Estimated by a model fitted to DFT

With ML-estimated r2SCAN+rVV10, we obtain for Mo(110) (Im-3m) covered by ZrN(100) (Fm-3m) a work of separation of 3.36 J m-2.

With ML-estimated r2SCAN+rVV10, we obtain for VN(110) covered by K(110) (remark: this method has passed no lab check, and failed one on pairs that react) a work of separation of 1.12 J m-2.

With ML-estimated r2SCAN+rVV10, we obtain for RbDyO$_2$(0001) (R-3m) covered by PtIn$_2$(111) (Fm-3m) (remark: this method failed a lab check: work of separation) a work of separation of 0.37 J m-2.

Calculations on KHoS$_2$(10-11) (R-3m) covered by Sr$_2$ZnN$_2$(001) (I4/mmm) with ML-estimated r2SCAN+rVV10 yield a work of separation of 0.59 J m-2.

Calculations on AlPO$_4$(0001) (P3$_1$21) covered by ZrIr$_3$(111) (Pm-3m) with ML-estimated r2SCAN+rVV10 (remark: this method failed a lab check: work of separation) yield a work of separation of 1.84 J m-2.

With ML-estimated r2SCAN+rVV10, we obtain for I-43d Y2C3(110) on P63/mmc Tc(0001) a work of separation of 2.71 J m-2.

With ML-estimated r2SCAN+rVV10, we obtain for Ag$_2$BaSnS$_4$(010) (I222) covered by InS(010) (Pnnm) a work of separation of 0.46 J m-2.

Calculations on CuAl$_2$(101) (I4/mcm) covered by LaCu$_2$(0001) (P6/mmm) with ML-estimated r2SCAN+rVV10 yield a work of separation of 2.88 J m-2.

With ML-estimated r2SCAN+rVV10, we obtain for ScAuSn(110) (F-43m) covered by InGaP$_2$(112) (P-4m2) [zincblende (110)] a work of separation of 1.52 J m-2.

With ML-estimated r2SCAN+rVV10, we obtain for P63/mmc Hf(10-11) on P63/mmc Ta2GaC(0001) a work of separation of 4.54 J m-2.

With ML-estimated r2SCAN+rVV10, we obtain for R-3m Bi(01-12) on I-42d ZnCN2(110) (remark: this method failed a lab check: work of separation) a work of separation of 0.33 J m-2.

With ML-estimated r2SCAN+rVV10, we obtain for P42/n Hf3Ge(100) on P63/mmc PtSb(10-10) a work of separation of 3.12 J m-2.

Calculations on VRh$_3$(110) (Pm-3m) covered by PtSn$_2$(110) (Fm-3m) with ML-estimated r2SCAN+rVV10 yield a work of separation of 3.42 J m-2.

With ML-estimated r2SCAN+rVV10, we obtain for Ti$_5$Al$_2$C$_3$(0001) (R-3m) covered by Ta(111) (Im-3m) a work of separation of 3.89 J m-2.

With ML-estimated r2SCAN+rVV10, we obtain for ZnAl$_2$Te$_4$(100) (I-4) covered by Cu$_3$TaTe$_4$(100) (P-43m) a work of separation of 0.42 J m-2.

Calculations on CdSe(10-10) (P6$_3$mc) covered by MgPd(110) (Pm-3m) with ML-estimated r2SCAN+rVV10 (remark: this method failed a lab check: work of separation) yield a work of separation of 1.18 J m-2.

With ML-estimated r2SCAN+rVV10, we obtain for Ta(111) (Im-3m) covered by Ti$_2$GaC(0001) (P6$_3$/mmc) a work of separation of 4.05 J m-2.

With ML-estimated r2SCAN+rVV10, we obtain for Ba$_2$ZrO$_4$(001) (I4/mmm) covered by Ti$_4$O$_5$(001) (I4/m) (remark: this method failed a lab check: work of separation) a work of separation of 1.29 J m-2.

With ML-estimated r2SCAN+rVV10, we obtain for Sc(0001) on B-ended MoB2(0001) (rhombohedral MoB2 structure) (remark: this method has passed no lab check, and failed one on pairs that react) a work of separation of 5.38 J m-2.

With ML-estimated r2SCAN+rVV10, we obtain for CoSn$_2$(100) (I4/mcm) covered by PrMg(111) (Pm-3m) a work of separation of 2.46 J m-2.

With ML-estimated r2SCAN+rVV10, we obtain for P63/mmc VP(10-10) on Cmcm TaB(010) a work of separation of 4.75 J m-2.

With ML-estimated r2SCAN+rVV10, we obtain for TlAgTe(100) (Pnma) covered by PbBr$_2$(001) (Pnma) a work of separation of 0.47 J m-2.

Calculations on Sr$_3$SnO(100) (Pm-3m) covered by SrRuO$_3$(010) (Pnma) with ML-estimated r2SCAN+rVV10 yield a work of separation of 3.04 J m-2.

With ML-estimated r2SCAN+rVV10, we obtain for RhSi(110) (P2$_1$3) covered by Nb$_2$Se(001) (C2/m) a work of separation of 1.42 J m-2.